Estimates from a network trained on simulations for materials that may not exist (not simulated directly).

Task: estimate the ML-r2SCAN meta-GGA result for strontium gallate [Pnma].
Answer: ε∞ 4.01

Q: What does ML-r2SCAN, quasi-harmonic to first order give for Ba24Zr3GeO31S [P4mm]?
A: The mean linear thermal expansion coefficient at 300 K from r2SCAN is 11.8 10⁻⁶/K.

Q: What does ML-r2SCAN+D3 give for a-Si9As23Sb24Te37Se7 (at.%) (remark: a learned potential made the glass)?
A: The predicted Eg (without band tails) is 1.13 eV.

Q: What does an ML model of the study of adsorption in HSE06 (starting from r2SCAN's structures) give for TiHf2N (112) [Immm]?
A: The CO adsorption energy (HSE06) is -3.78 eV.

Task: estimate the ML-r2SCAN+rVV10 result for Fm-3m YH2(111)/Fm-3m PbS(100) (remark: this method failed a lab check).
Answer: work of separation per unit area 1.08 J m-2

Task: estimate the ML-r2SCAN+rVV10 result for RhBa3Se5 [C2/m].
Answer: bulk modulus B 41.7 GPa

Task: estimate the ML-r2SCAN meta-GGA result for crystalline MoZrC2 in contact with a-HfSiO4 (remark: a learned potential made the glass; this method failed a lab check).
Answer: eWF 4.38 eV

Q: What does ML-r2SCAN and HSE06 give for Sn3Mg2O8 [P1]?
A: The ε∞ is 3.43.

Q: What does an ML model of a calculation of effective masses (r2SCAN on HSE06's structure, without spin-orbit coupling) give for SnSi2O6 [P4_2/mnm]?
A: The average effective mass of holes is 1.34 m_0.

Q: What does ML-r2SCAN meta-GGA give for neutral Vac_Ge in Ag2Li2Ge [R-3m] (μ_Ge at the Ge-rich limit)?
A: The defect formation enthalpy ΔHf is 1.38 eV.

Q: What does ML-r2SCAN meta-GGA give for neutral Vac_O in Hf2NpBa3O9 [P-3m1] (μ_O at the O-rich limit)?
A: The defect formation enthalpy ΔHf is 6.46 eV.

Q: What does ML-r2SCAN+rVV10 give for Pt3Bi4Ca4Ba [P2_1/m]?
A: The predicted E_gap is 0.00 eV.

Q: What does ML-r2SCAN meta-GGA give for NiMg2Ca8 [C2/m]?
A: The ΔEf is 0.01 eV/atom.

Task: estimate the ML-r2SCAN with HSE06 band edges result for Ga_Cu in MgCu2SiSeS3 [Cm] (growth conditions giving the lowest defect formation energy) (remark: further charges may be stable).
Answer: formation energy (EF = Eg/2) 2.42 eV

Q: What does ML-r2SCAN meta-GGA give for the (100) surface of OsTeSe [P213]?
A: The valence band maximum below the vacuum level is 4.96 eV.

Task: estimate the ML-r2SCAN with HSE06 band edges result for Ti2Cu3/Ga2AsP(001) (remark: this method failed a lab check).
Answer: electron barrier height 0.93 eV

Q: What does ML-r2SCAN with HSE06 band edges give for Vac_O in ordered Ba0.25Sr0.75O [Cmmm] (growth conditions giving the lowest defect formation energy) (remark: further charges may be stable)?
A: The formation energy (EF = Eg/2) is -0.89 eV.

Task: estimate the ML-r2SCAN meta-GGA result for ZnGeSb2 (001) [I-42d].
Answer: valence band maximum below the vacuum level 4.71 eV

Task: estimate the ML-r2SCAN meta-GGA result for Co3Pt in contact with a-HfSiO4 (remark: a learned potential made the glass).
Answer: rigid work of separation 1.06 J m-2

Q: What does ML-r2SCAN+rVV10 give for C30H28B2N2O4 [P2_1]?
A: The ΔEf is -0.19 eV/atom.

Task: estimate the ML-r2SCAN+rVV10 result for Ta2YRbO7 (010) [Imma].
Answer: valence band maximum below the vacuum level 4.86 eV

Q: What does ML-r2SCAN+rVV10 give for the (Sr_Zn + Zn_Sr) defect complex in ZnSrSe2 [Pmn2_1] (charge: 0)?
A: The formation energy of a close antisite pair is 1.55 eV.

Task: estimate the ML-DFT (PBEsol) result for AlPdSm (100) [Pnma].
Answer: work function 2.73 eV

Q: What does ML-r2SCAN with HSE06 band edges give for Mg on Ga's site in Ga5As3S3 [Pmm2] (remark: further charges may be stable)?
A: The transition level ε(0/-1) measured from the VBM is 0.43 eV.